# Values estimated by a neural network for real and hypothetical materials

crystal & symmetry & theory & Fermi velocity v$_{F}$ (rms) [×10⁵ m/s] \\
\hline
Hf$_{2}$Rh$_{3}$Sn & P$\bar{3}$m1 & ML-r2SCAN & 3.23 \\